Properties predicted by machine learning for real and hypothetical materials (not first-principles results):

Crystal	Theory	Interface energy [J/m²]
Pd2Si on CdTe(110)	ML-r2SCAN meta-GGA	0.9